{"formula": "Pd₈Au₂S", "sg": "P-1", "case": "(001) slab", "xc": "an ML model of the study of adsorption in HSE06 (starting from r2SCAN's structures)", "H adsorption energy (HSE06) [eV]": -0.63}
{"formula": "Sr₂ZnAl", "sg": "Amm2", "case": "(111) slab", "xc": "ML-RPBE", "DFT-RPBE adsorption energy E_ads of H [eV]": -0.52}
{"formula": "TaWB₂", "sg": "R-3m", "case": "(10-14) slab", "xc": "ML-r2SCAN", "energy of adsorption of CH₃ (r²SCAN meta-GGA) [eV]": 0.15}
{"formula": "V4Nb3W", "sg": "P4/mmm", "case": "(110) surface", "xc": "an ML model of the study of adsorption in HSE06 (starting from r2SCAN's structures)", "E_ads of CO (HSE06) [eV]": -3.03}
{"formula": "MgRh₅In₄", "sg": "P4/mmm", "case": "(112) slab", "xc": "ML-RPBE", "OH adsorption energy (RPBE) [eV]": 0.02}
{"formula": "Ba₂Au₇Ga₁₂", "sg": "P-3", "case": "(0001) slab", "xc": "an ML model of the study of adsorption in HSE06+D4 (starting from r2SCAN+rVV10's structures)", "HSE06+D4 adsorption energy of sulfur [eV]": -1.24}
{"formula": "AuPt", "sg": "I4₁/amd", "case": "(112) slab", "xc": "ML-RPBE", "DFT-RPBE adsorption energy E_ads of H [eV]": -0.30}
{"formula": "chalcopyrite MgSnP₂", "case": "(102) slab", "xc": "an ML model of the study of adsorption in HSE06+D4 (starting from r2SCAN's structures)", "CO adsorption energy (HSE06+D4) [eV]": -0.66}
{"formula": "La₃Pt₂Mo", "sg": "Pnma", "case": "(101) slab", "xc": "ML-r2SCAN", "r²SCAN ΔE_ads(N) [eV]": -2.18}
{"formula": "FeNi₁₂Sb₃", "sg": "P4/mmm", "case": "(102) slab", "xc": "ML-RPBE", "DFT-RPBE adsorption energy E_ads of S [eV]": -1.92}
{"formula": "Fe₃O₃(AsO₄)", "sg": "R3m", "case": "(10-17) slab", "xc": "ML-r2SCAN", "r²SCAN ΔE_ads(S) [eV]": 0.31}
{"formula": "Sb₇Au₂C₂Se", "sg": "Pc", "case": "(010) slab", "xc": "ML-RPBE", "NH₂ adsorption energy (RPBE) [eV]": 0.30}